At the ML-r2SCAN+rVV10 level, Hf3UInSe7 (I4mm) shows a luminous transmittance of a 10 nm thick film of 62.3 %.

At the ML-r2SCAN+rVV10 level, Ga3P4 (Cmc21) shows a luminous transmittance of a 10 nm thick film of 49.2 %.

According to ML-r2SCAN, cubic BiAuPtRh (No. 216) has a luminous transmittance of a 10 nm thick film of 22.2 %.

According to ML-r2SCAN, orthorhombic Ru2LaB6 (No. 71) has a luminous transmittance of a 10 nm thick film of 26.6 %.

At the ML-r2SCAN level, monoclinic Mg6Li2Cu (No. 12) shows a luminous transmittance of a 10 nm thick film of 22.7 %.

At the ML-r2SCAN level, tetragonal Cu3Pt4Ba2Sb (No. 140) shows a luminous transmittance of a 10 nm thick film of 28.8 %.

At the ML-r2SCAN level, hexagonal RuZn2YCa (No. 191) shows a luminous transmittance of a 10 nm thick film of 28.0 %.

According to ML-r2SCAN+U, cubic Co4CaCu3O12 (No. 204) has a luminous transmittance of a 10 nm thick film of 41.7 %.

According to ML-r2SCAN, Ti4AsC2Bi (P-6m2) has a luminous transmittance of a 10 nm thick film of 28.4 %.

At the ML-r2SCAN level, Co5CuGe3 (P63/mcm) shows a luminous transmittance of a 10 nm thick film of 28.0 %.

At the ML-r2SCAN level, rhombohedral TiHf3Sc3N8 (No. 166) shows a luminous transmittance of a 10 nm thick film of 72.1 %.

At the ML-r2SCAN+rVV10 level, rhombohedral CdNiCa2 (No. 160) shows a luminous transmittance of a 10 nm thick film of 40.6 %.

According to ML-r2SCAN, rhombohedral Pt9Ga12Al16La2Na3 (No. 160) has a luminous transmittance of a 10 nm thick film of 29.2 %.

At the ML-r2SCAN+rVV10 level, monoclinic SnGe2Te4 (No. 12) shows a luminous transmittance of a 10 nm thick film of 18.0 %.

At the ML-r2SCAN level, tetragonal In4CuNi5 (No. 123) shows a luminous transmittance of a 10 nm thick film of 39.0 %.

At the ML-r2SCAN level, hexagonal AlZnTi (No. 189) shows a luminous transmittance of a 10 nm thick film of 25.6 %.

According to ML-r2SCAN, tetragonal Rh2HoSi2 (No. 139) has a luminous transmittance of a 10 nm thick film of 29.8 %.

At the ML-r2SCAN level, YNi2As2 (P4/nmm) shows a luminous transmittance of a 10 nm thick film of 26.6 %.

At the ML-r2SCAN level, tetragonal AgCaBa (No. 107) shows a luminous transmittance of a 10 nm thick film of 51.5 %.

According to ML-r2SCAN, orthorhombic Sn3AlCa2 (No. 65) has a luminous transmittance of a 10 nm thick film of 26.0 %.

At the ML-r2SCAN level, cubic Rh12Ag2Ga6In12Mg (No. 216) shows a luminous transmittance of a 10 nm thick film of 29.5 %.

At the ML-r2SCAN level, tetragonal Pt12Ir8Ni5Fe15 (No. 139) shows a luminous transmittance of a 10 nm thick film of 14.0 %.

At the ML-r2SCAN level, rhombohedral Hf3B4N (No. 166) shows a luminous transmittance of a 10 nm thick film of 28.9 %.

According to ML-r2SCAN, hexagonal PrLa3 (No. 180) has a luminous transmittance of a 10 nm thick film of 20.0 %.